compound & space group & system & theory & remark & result \\
\hline
CaInGaO4 & Imma & - & ML-r2SCAN+U & - & predicted slope of E_g versus the natural logarithm of volume -4.92 eV \\
Er2SiS4Se & Pbcm & - & ML-r2SCAN & - & c_V(298 K) 0.313 kJ/(kg K) \\
B5PS & P63mc & neutral P vacancy, P-rich & ML-r2SCAN+rVV10 & - & formation energy of the unrelaxed defect 6.6 eV \\
hexagonal TaS2 (0001)/cubic RbCl (100) & - & - & ML-r2SCAN+rVV10 with HSE06 band edges & this method failed a lab check & p-type Schottky barrier 1.34 eV \\
ScSbOs4Ge2 & P4/mmm & - & ML-HSE06 & - & bandgap calculated with spin–orbit coupling (SOC) 0.14 eV \\
Y6Be6Ni3F2 & P-42m & - & ML-r2SCAN & - & total magnetic moment per atom 0.001 μB per atom \\
CuInBi & F-43m & - & ML-r2SCAN & - & unscreened Drude plasma energy 7.73 eV \\
BaAlTaO5 & C2/c & - & ML-r2SCAN & - & VB1–VB2 splitting 0.055 eV \\